Estimates from a network trained on simulations for possibly hypothetical materials.

At the ML-r2SCAN level, a stack with a mixed oxide of actinium (50%) and titanium (50%) between amorphous SiO2 and amorphous HfO2 at a coverage of 10.9×10¹⁴ cations/cm² (remark: a learned potential made the glass; this method failed a lab check; the HfO2 is largely crystalline) shows a ΔVth of -0.38 V.
At the ML model of a dielectric-dependent hybrid + spin-orbit coupling level, β-In0.25Ga1.75O3/β-Al0.75In0.5Ga0.75O3 on β-Al0.5Ga1.5O3(−201) (remark: this method failed a lab check) shows a VBM of β-In0.25Ga1.75O3 relative to β-Al0.75In0.5Ga0.75O3 of -0.2 eV.